However they are worded, all statements below give machine-learned estimates of the named method's results, not calculations or measurements. Some random noise has been added.

ML-predicted HSE06 overall cluster binding energy (all species neutral, positive when more stable than the fully separated parts) for a dopant-vacancy complex of composition Sn3NV in Ge (Fd-3m): 2.93 eV.
[ML-predicted HSE06] The binding energy (cost of moving the two defects far apart, all species neutral) for the 1NN complex of C on the Ca sublattice with the Ca monovacancy in CaF2 is about 6.76 eV.
Within ML-predicted HSE06, the binding energy (neutral pair relative to its separate neutral parts, positive if bound) for the Nb-on-Si substitution with a vacancy on the Si sublattice as its nearest neighbour in SiGe (F-43m) comes to about 2.60 eV.
The ML-predicted r2SCAN prediction for the relaxed adhesion energy (work per area to split the interface, minimized over which surface keeps the impurity) of an interface holding 2.4 F atoms per square nanometre between TiN(001) and NiSi2(110) (fluorite structure) (remark: not checked against measurements) is 0.2 J/m2.
For Hf occupying one Ge site with Sn occupying one Ge site as its nearest neighbour in Ge (remark: all defects neutral), the pair binding energy expected from ML-predicted HSE06 is 0.5 eV.
Going by ML-predicted r2SCAN+rVV10, the work of adhesion (energy per area to part the interface into relaxed surfaces, leaving the impurity where the energy is lower) for Ag(001) on ZrN(001) (rock salt structure) with C at a dose of 5.7e14 cm^-2 trapped beneath the film (remark: this method has passed no lab check, and failed one on pairs that react) should be 1.8 J/m2.
